Surrogate-model predictions

formula, symmetry, system, method, remark, result
zinc-blende gallium(III) phosphide, "F4̄3m, no. 216", Ba_Ga–Fe_Ga center, surrogate DFT-HSE06, shallow levels aren't counted, charge-state transition level (0/-) referenced to the VBM 0.69 eV
β-trisilicon tetranitride, -, C_Si–C_Si center, estimated DFT-HSE06, -, pairing energy (energy cost of separating the pair) for C_Si× + C_Si× → (C_Si–C_Si)× 0.48 eV
elemental silicon-I, -, Pd_Si–Siᵢ center, ML-DFT-HSE06, shallow levels aren't counted, charge-state transition level (2+/+) referenced to the VBM 0.15 eV
3C-carborundum, -, "diffusion of C-site Ni via C vacancies, +1 charge state", ML-DFT-HSE06, -, migration barrier 5.35 eV
zircon-type hafnium orthosilicate, -, "diffusion of O-site S via O vacancies, -2 charge state", ML-DFT-r2SCAN, -, migration barrier 4.44 eV
monoclinic zirconium oxide, "P2₁/c, no. 14", Fe_Zr–V_O center, ML-predicted DFT-HSE06, shallow levels aren't counted, charge-state transition level (0/-) referenced to the VBM 4.3 eV
indium gallium zinc oxide, "P2/m, no. 10", "Be_In–Li_Zn center, modeled as an ordered alloy", surrogate DFT-HSE06, -, pairing energy (energy cost of separating the pair) for Be_In′ + Li_Zn′ → (Be_In–Li_Zn)′′ -0.27 eV
C, Fd-3m, Ba on C's site next to S on C's site, estimated DFT-HSE06, shallow levels aren't counted, charge-state transition level (2+/+) referenced to the VBM 0.71 eV
cubic BAs, F-43m, Be on B's site next to Ta on B's site, estimated DFT-HSE06, -, pairing energy (energy cost of separating the pair) for E_F at midgap 0.75 eV
fluorite-type calcium difluoride, -, "As hopping between interstitial positions, +1 charge state", ML-predicted DFT-r2SCAN, -, migration barrier 1.16 eV
cubic indium sesquioxide, -, Na_In–V_O center, estimated DFT-HSE06, -, pairing energy (energy cost of separating the pair) for neutral pair from neutral constituents 5.36 eV
zinc-blende gallium(III) arsenide, -, "Fe hopping between interstitial positions, neutral", ML-predicted DFT-r2SCAN, -, migration barrier 0.55 eV
2H-tungsten(IV) selenide, -, Be_W–Mg_W center, estimated DFT-HSE06, -, pairing energy (energy cost of separating the pair) for Be_W′ + Mg_W′ → (Be_W–Mg_W)′′ 0.77 eV
rutile SnO2, P42/mnm, Be on Sn's site next to Si on Sn's site, ML-predicted DFT-HSE06, shallow levels aren't counted, charge-state transition level (0/-) referenced to the VBM 1.32 eV
2H-WS2, P63/mmc, "Sc on W's site next to interstitial vanadium (V, which isn't a vacancy)", ML-estimated DFT-HSE06, -, pairing energy (energy cost of separating the pair) for Sc_W′′ + vanadiumᵢ•• → (Sc_W–vanadiumᵢ)× 2.21 eV
alpha-Al2O3, R-3c, C on Al's site next to interstitial Cu, ML-predicted DFT-HSE06, -, pairing energy (energy cost of separating the pair) for C_Al′′′ + Cuᵢ× → (C_Al–Cuᵢ)′′′ 4.67 eV